Crystal & Symmetry & System & Method & Remark & Result \\
\hline
junction between Zn$_{0.5}$Cd$_{0.5}$S and Si$_{0.21875}$Ge$_{0.75}$Sn$_{0.03125}$ grown on Si(001) & - & - & ML-HSE06+SOC & this method failed a lab check & electron barrier from the first layer into the second 0.26 eV \\
amorphous Si56Al40B4 oxide & - & - & ML-r²SCAN with HSE06's shift & a learned potential made the glass; this method failed a lab check & predicted Tauc gap 6.49 eV \\
TiO2 & Pbca & Nb on Ti's site & ML-r²SCAN with HSE06 band edges & further charges may be stable & transition level above valence band (+1/0) 3.70 eV \\
InBrHCl & Pmn2$_{1}$ & - & ML-HSE06+D3 & - & energy of formation -0.70 eV per atom \\